Surrogate-model predictions for possibly hypothetical materials:

We ran ML-r2SCAN+rVV10 on a Zn3Mo2O9(001)/RbBr(100) junction (remark: this method failed a lab check) and found that its work of separation is 0.45 J/m².
We ran ML-r2SCAN+rVV10 on a trigonal SiO2(10-10)/NbTe4(100) junction (remark: this method failed a lab check) and found that its work of separation is 1.02 J/m².
When Pm-3m Ti3AlC(100) on C2/m Zn2V2O7(110), fit 2 is calculated with ML-r2SCAN+rVV10 (remark: this method failed a lab check), the work of separation is 2.86 J/m².
We ran ML-r2SCAN+rVV10 on a Bi2Te3(0001)/tetragonal Bi2O2S(101) junction, fit 3 (remark: this method failed a lab check) and found that its work of separation is 0.31 J/m².
We ran ML-r2SCAN+rVV10 on a ScAl3C3(0001)/LaOBr(001) junction (remark: this method failed a lab check) and found that its work of separation is 0.48 J/m².
When a hexagonal Co(0001)/MgAg(111) junction is calculated with ML-r2SCAN+rVV10 (remark: this method failed a lab check), the work of separation is 2.59 J/m².
When Pa-3 PdAs2(100) on I23 Bi12SiO20(100) is calculated with ML-r2SCAN+rVV10 (remark: this method failed a lab check), the work of separation is 0.68 J/m².
When a BAs(110)/ZnSe(100) junction is calculated with ML-r2SCAN+rVV10 (remark: this method failed a lab check), the work of separation is 0.80 J/m².
When a TaAs2(20-1)/Gd3BiO3(100) junction is calculated with ML-r2SCAN+rVV10 (remark: this method failed a lab check), the work of separation is 1.37 J/m².
When a TbTe(100)/tetragonal YSi2(001) junction is calculated with ML-r2SCAN+rVV10 (remark: this method failed a lab check), the work of separation is 1.23 J/m².
When a ZnF2(100)/Cr5B3(101) junction is calculated with ML-r2SCAN+rVV10 (remark: this method failed a lab check), the work of separation is 2.03 J/m².
When an Al(100)/CaO2(001) junction is calculated with ML-r2SCAN+rVV10 (remark: this method failed a lab check), the work of separation is 6.96 J/m².
When an AuSn(10-11)/hexagonal NbN(10-11) junction is calculated with ML-r2SCAN+rVV10 (remark: this method failed a lab check), the work of separation is 3.01 J/m².
We ran ML-r2SCAN+rVV10 on Pm-3m LuMg(100) on P42/mnm TiO2(100) (remark: this method failed a lab check) and found that its work of separation is 3.03 J/m².
We ran ML-r2SCAN+rVV10 on a Pd7Se4(100)/NaNO3(10-14) junction (remark: this method failed a lab check) and found that its work of separation is 0.46 J/m².
We ran ML-r2SCAN+rVV10 on an YGe(010)/CdZnTe2(100) [zincblende (110)] junction, fit 3 (remark: this method failed a lab check) and found that its work of separation is 1.07 J/m².